# ML estimates for materials that may not exist

Crystal  Functional  Remark  Threshold shift [V]
a-SiO2/a-HfO2 interface with TmO_x interlayer  ML-r2SCAN  a learned potential made the glass; this method failed a lab check; the HfO2 is largely crystalline  -0.244
SiO2/HfO2 (amorphous, oxide dipole layer with Sr/Li = 50/50)  ML-r2SCAN  a learned potential made the glass; this method failed a lab check; the HfO2 is largely crystalline  -1.055